Estimated by a model fitted to DFT

* MgSiN2(100) covered by HfN(100): ML-estimated r2SCAN+rVV10 (remark: this method failed a lab check: work of separation) work of separation 2.17 J/m²
* Al(111) on YAlO3(010) (orthorhombic perovskite structure): ML-estimated r2SCAN+rVV10 (remark: this method failed a lab check: a work of adhesion's change between two substrates) work of separation 1.98 J/m²
* Tl(10-10) covered by CuAu(001): ML-estimated r2SCAN+rVV10 work of separation 1.93 J/m²
* FeAs2(101) covered by ErSb(100): ML-estimated r2SCAN+rVV10 (remark: this method failed a lab check: work of separation) work of separation 1.6 J/m²
* tetragonal BaTiO3(110) covered by TaP(001): ML-estimated r2SCAN+rVV10 (remark: this method failed a lab check: work of separation) work of separation 2.47 J/m²
* Zn(0001) deposited on rhenium diboride-structured ReB2(11−20): ML-estimated r2SCAN+rVV10 (remark: this method has passed no lab check, and failed one on pairs that react) work of separation 2.83 J/m²
* I4/mmm Hf3Te2(001) on R-3m RbSmO2(0001): ML-estimated r2SCAN+rVV10 (remark: this method failed a lab check: work of separation) work of separation 0.18 J/m²
* Nb2AlC(0001) covered by Ni3N(0001): ML-estimated r2SCAN+rVV10 work of separation 5.53 J/m²